At the ML model of the study of adsorption in HSE06+D4 (starting from r2SCAN's structures) level, a (20-21)-oriented surface of Ni-Tl compound Ni3Tl2 (P6_3/mmc) shows an E_ads(H) from HSE06+D4 of -0.8 eV. At the ML-r²SCAN level, the (221) surface of GaB15Se16 (Cm) shows a H adsorption energy (r2SCAN) of -0.2 eV. According to ML-RPBE, Cr23C6-type Fe23C6(110) has a hydrogen adsorption energy calculated with the RPBE functional of -0.6 eV. At the ML-r²SCAN level, a (0001)-oriented surface of Re-Ru compound ReRu3 (P6_3/mmc) shows a H adsorption energy (r2SCAN) of -0.8 eV. According to an ML model of the study of adsorption in HSE06 (starting from r2SCAN's structures), Zr4Al2CN(0001) (P-3m1) has an energy of adsorption of NH3 from the Heyd–Scuseria–Ernzerhof (HSE06) functional of -1.5 eV. At the ML model of the study of adsorption in HSE06 (starting from r2SCAN's structures) level, a (100)-oriented surface of bytízite (Cu3SbSe3) shows an energy of adsorption of CO from the Heyd–Scuseria–Ernzerhof (HSE06) functional of -0.5 eV. According to ML-RPBE, a (102)-oriented surface of VSn2AuB4 (vanadium tin gold boride) (I4/mmm) has a nitrogen adsorption energy calculated with the RPBE functional of -0.3 eV. At the ML-RPBE level, the (001) surface of Ca4ScPd5 (P4/mmm) shows a nitrogen adsorption energy calculated with the RPBE functional of 0.0 eV. According to ML-RPBE, a (102)-oriented surface of Ru2WGe (ruthenium tungsten germanide) (P4/mmm) has a hydrogen adsorption energy calculated with the RPBE functional of -0.7 eV. At the ML model of the study of adsorption in HSE06 (starting from r2SCAN+rVV10's structures) level, Zn2Ga2P2Se3S3(010) (Pccm) shows an adsorption energy E_ads of C at the HSE06 level of 4.8 eV. According to ML-RPBE, a (01-15)-oriented surface of Sc2Se3 (scandium selenide) (R-3c) has a hydrogen adsorption energy calculated with the RPBE functional of 0.9 eV. According to ML-r²SCAN, a (110)-oriented surface of Ca-Ni compound CaNi (Pm-3m) has an O adsorption energy (r2SCAN) of -1.9 eV. According to ML-RPBE, a (012)-oriented surface of Li2CeSnS4 (lithium cerium tin sulfide) (P2/m) has a hydrogen adsorption energy calculated with the RPBE functional of -0.1 eV. At the ML model of the study of adsorption in HSE06 (starting from r2SCAN's structures) level, a (112)-oriented surface of NaZnAl2N3 (sodium zinc aluminum nitride) (Pnc2) shows an adsorption energy E_ads of O at the HSE06 level of 0.5 eV. According to an ML model of the study of adsorption in HSE06+D4 (starting from r2SCAN's structures), a (0001)-oriented surface of In-Ag-Al compound In3Ag2Al4 (P-3m1) has a HSE06-D4 adsorption energy of CH3 of 1.0 eV. At the ML model of the study of adsorption in HSE06 (starting from r2SCAN's structures) level, a (111)-oriented surface of Ni-Zn-Ga compound Ni2ZnGa3 (Pn-3m) shows an adsorption energy E_ads of N at the HSE06 level of 0.8 eV. At the ML-r²SCAN level, a (111)-oriented surface of Rh-Al compound Rh3Al (Pm-3m) shows a r2SCAN Ead(H2O) of -0.5 eV. At the ML-RPBE level, a (211)-oriented surface of YNiRu2C (yttrium nickel ruthenium carbide) (P4/mmm) shows a nitrogen adsorption energy calculated with the RPBE functional of -1.2 eV. According to an ML model of the study of adsorption in HSE06+D4 (starting from r2SCAN+rVV10's structures), NiGeS2(010) (Pm) has an E_ads(O) from HSE06+D4 of 1.6 eV. At the ML model of the study of adsorption in HSE06+D4 (starting from r2SCAN's structures) level, a (101)-oriented surface of Mn-Pd compound MnPd (P4/mmm) shows an E_ads(H) from HSE06+D4 of -0.6 eV. According to ML-RPBE, a (110)-oriented surface of Nb5Sb4 (niobium antimonide) (I4/m) has a ΔE_ads(OH) at the RPBE level of -0.6 eV. According to ML-RPBE, the (001) surface of Ba2RuSe4 (I4/mmm) has a chlorine adsorption energy calculated with the RPBE functional of -0.3 eV. At the ML-RPBE level, the (01-11) surface of Mo2In (P-3m1) shows a ΔE_ads(NH2) at the RPBE level of -0.4 eV. According to ML-RPBE, the (010) surface of MnF2 (Fdd2) has a nitrogen adsorption energy calculated with the RPBE functional of 2.2 eV. At the ML model of the study of adsorption in HSE06+D4 (starting from r2SCAN's structures) level, a (023)-oriented surface of Al-Cu-Pd-Au compound Al2CuPd6Au (Cmcm) shows an E_ads(O) from HSE06+D4 of 0.4 eV. At the ML-RPBE level, the (001) surface of HfTi2Mo14Se31 (P1) shows a hydrogen adsorption energy calculated with the RPBE functional of 0.0 eV. At the ML-RPBE level, a (001)-oriented surface of Zn-V-Hg compound ZnV2Hg (P4/nmm) shows a ΔE_ads(OH) at the RPBE level of 1.0 eV. At the ML-r²SCAN level, the (111) surface of TiZn2Ge (P4/mmm) shows a F adsorption energy (r2SCAN) of -1.6 eV. According to ML-RPBE, the (10-10) surface of Ga3Sn (P63/mmc) has a hydrogen adsorption energy calculated with the RPBE functional of 0.4 eV. According to an ML model of the study of adsorption in HSE06+D4 (starting from r2SCAN+rVV10's structures), a (10-1)-oriented surface of BiScTe3 (bismuth scandium telluride) (P2_1/m) has a HSE06-D4 adsorption energy of CO of -0.5 eV. According to ML-RPBE, a (0001)-oriented surface of Th-Hf-Pd compound ThHfPd6 (P6_3/mmc) has a hydrogen adsorption energy calculated with the RPBE functional of -0.4 eV. At the ML-r²SCAN level, a (10-10)-oriented surface of Sr-Al-Cu compound SrAl3Cu2 (P6/mmm) shows a H adsorption energy (r2SCAN) of -0.6 eV.